# A fitted model's guesses for real and hypothetical materials (not calculations)

At the ML-r2SCAN+rVV10 level, Au2SnS3 (Cmc21) shows a c-axis electron effective mass of 0.40 m_e. At the ML-r2SCAN+U+rVV10 level, Fr2MnBr2H4 (I4/mmm) shows a c-axis electron effective mass of 0.84 m_e. According to ML-r2SCAN+rVV10, Cs4PaCd2Br9O2 (Pmmn) has a c-axis electron effective mass of 35 m_e. At the ML-r2SCAN meta-GGA level, RbTi4VZn3Bi6O23 (C2/m) shows a c-axis electron effective mass of 3.1 m_e. At the ML-r2SCAN+U level, Ra2RhSbO6 (I4/mmm) shows a c-axis electron effective mass of 1.74 m_e. At the ML-r2SCAN meta-GGA level, LiCo2SbS4 (I-42m) shows a c-axis electron effective mass of 1.80 m_e. According to ML-r2SCAN+rVV10, C9H9N3O6RbS2V (P-1) has a c-axis electron effective mass of 9.1 m_e. According to ML-r2SCAN meta-GGA, NaZnRhF6 (Imma) has a c-axis electron effective mass of 8.1 m_e. According to ML-r2SCAN+U, Nd2AlMo2WO11 (P-1) has a c-axis electron effective mass of 4.2 m_e. At the ML-r2SCAN+U level, Cu2MnSnO4 (C2/m) shows a c-axis electron effective mass of 0.43 m_e. According to ML-r2SCAN+rVV10, Cs3Y3O6 (Pnma) has a c-axis electron effective mass of 0.70 m_e. At the ML-r2SCAN+rVV10 level, BaCaSrP2 (Cmc21) shows a c-axis electron effective mass of 0.63 m_e. According to ML-r2SCAN+rVV10, K2NaSbF4 (P2/m) has a c-axis electron effective mass of 0.99 m_e. At the ML-r2SCAN+U level, CaGa2O4 (Pnma) shows a c-axis electron effective mass of 0.36 m_e. According to ML-r2SCAN meta-GGA, CoSbSe (Pca21) has a c-axis electron effective mass of 1.69 m_e. At the ML-r2SCAN+rVV10 level, BiAu3Cl10O (P-1) shows a c-axis electron effective mass of 2.71 m_e.